{"compound": "tetragonal ZrSiSe(001) deposited on orthorhombic Ag2GeO3(001)", "method": "ML-r2SCAN+rVV10 with HSE06 band edges", "remark": "this method failed a lab check", "φBn [eV]": -0.01}
{"compound": "tetragonal Y2BiO2(101) deposited on orthorhombic InGaN2(110) [wurtzite (10-10)]", "method": "ML-r2SCAN+rVV10 with HSE06 band edges", "remark": "this method failed a lab check", "φBn [eV]": -0.23}
{"compound": "tetragonal YB4(001) deposited on 4H SiC(0001)A", "method": "ML-r2SCAN+rVV10 with HSE06 band edges", "remark": "this method failed a lab check", "φBn [eV]": 1.61}
{"compound": "cubic VN(100) deposited on cubic BaO(100)", "method": "ML-r2SCAN+rVV10 with HSE06 band edges", "remark": "this method failed a lab check", "φBn [eV]": 0.54}
{"compound": "hexagonal close-packed Os(10-10) deposited on hexagonal LaSeF(10-10)", "method": "ML-r2SCAN+rVV10 with HSE06 band edges", "remark": "this method failed a lab check", "φBn [eV]": 0.94}
{"compound": "hexagonal NbSe2(0001) deposited on γ-Sr2GeSe4(100)", "method": "ML-r2SCAN+rVV10 with HSE06 band edges", "remark": "this method failed a lab check", "φBn [eV]": 2.22}
{"compound": "cubic TaIr3(111) deposited on cubic Bi4Si3O12(110)", "method": "ML-r2SCAN+rVV10 with HSE06 band edges", "remark": "this method failed a lab check", "φBn [eV]": 2.38}
{"compound": "P4/mmm CuAu(101) on F-43m ThNiSn(110)", "method": "ML-r2SCAN+rVV10 with HSE06 band edges", "remark": "this method failed a lab check", "φBn [eV]": -0.09}
{"compound": "Fm-3m Cu(111) on C2/c LuNbO4(110)", "method": "ML-r2SCAN+rVV10 with HSE06 band edges", "remark": "this method failed a lab check", "φBn [eV]": 2.02}
{"compound": "cubic ScSe(100) deposited on palmierite-type Ba3P2O8(0001)", "method": "ML-r2SCAN+rVV10 with HSE06 band edges", "remark": "this method failed a lab check", "φBn [eV]": 3.51}
{"compound": "cubic Nb3Pt(100) deposited on monoclinic YTaO4(001)", "method": "ML-r2SCAN+rVV10 with HSE06 band edges", "remark": "this method failed a lab check", "φBn [eV]": 1.22}
{"compound": "fcc Cu(111) deposited on monoclinic CaTiSiO5(100)", "method": "ML-r2SCAN+rVV10 with HSE06 band edges", "remark": "this method failed a lab check", "φBn [eV]": 0.58}
{"compound": "CsCl-type TiRe(110) deposited on tetragonal SnO(001)", "method": "ML-r2SCAN+rVV10 with HSE06 band edges", "remark": "this method failed a lab check", "φBn [eV]": -0.13}
{"compound": "cubic TbHg(100) deposited on orthorhombic MoO3(100)", "method": "ML-r2SCAN+rVV10 with HSE06 band edges", "remark": "this method failed a lab check; 4f levels left out", "φBn [eV]": 0.13}
{"compound": "α-Th(100) deposited on tetragonal PbTiO3(100)", "method": "ML-r2SCAN+rVV10 with HSE06 band edges", "remark": "this method failed a lab check", "φBn [eV]": 0.18}
{"compound": "α-Al(100) deposited on wurtz-stannite AgCd2GaS4(010), fit 3", "method": "ML-r2SCAN+rVV10 with HSE06 band edges", "remark": "this method failed a lab check", "φBn [eV]": 0.43}
{"compound": "monoclinic Ni3Sn4(100) deposited on tetragonal YPO4(110)", "method": "ML-r2SCAN+rVV10 with HSE06 band edges", "remark": "this method failed a lab check", "φBn [eV]": 3.00}
{"compound": "tetragonal MoO2(100) deposited on t-ZrO2(001), fit 2", "method": "ML-r2SCAN+rVV10 with HSE06 band edges", "remark": "this method failed a lab check", "φBn [eV]": 2.18}
{"compound": "Pm-3m LaPd3(110) on C2/m Al2O3(100)", "method": "ML-r2SCAN+rVV10 with HSE06 band edges", "remark": "this method failed a lab check", "φBn [eV]": 2.13}
{"compound": "cubic Laves phase YPt2(110) deposited on α-B6O(01-12)", "method": "ML-r2SCAN+rVV10 with HSE06 band edges", "remark": "this method failed a lab check", "φBn [eV]": 1.33}
{"compound": "monoclinic HfTe3(001) deposited on B1 MgO(100)", "method": "ML-r2SCAN+rVV10 with HSE06 band edges", "remark": "this method failed a lab check", "φBn [eV]": 5.16}
{"compound": "C49 HfGe2(010) deposited on β-Mg2Si(111)", "method": "ML-r2SCAN+rVV10 with HSE06 band edges", "remark": "this method failed a lab check", "φBn [eV]": 0.03}
{"compound": "face-centered cubic Ag(111) deposited on rock-salt NiO(100)", "method": "ML-r2SCAN+rVV10 with HSE06 band edges", "remark": "this method failed a lab check", "φBn [eV]": 2.58}
{"compound": "orthorhombic ZrPtGe(100) deposited on orthorhombic K2Se3(010)", "method": "ML-r2SCAN+rVV10 with HSE06 band edges", "remark": "this method failed a lab check", "φBn [eV]": 0.13}